Estimates from a network trained on simulations for possibly hypothetical materials (not calculations).

We ran ML-r2SCAN on (TiO2)0.734(Al2O3)0.196(Bi2O3)0.07 glass (remark: a learned potential made the glass) and found that its low-frequency dielectric constant is 22.5.

We ran ML-r²SCAN+rVV10 on Hf2H10C16S3O6 (space group Cc) and found that its modulus of elasticity in shear is 7.2 GPa.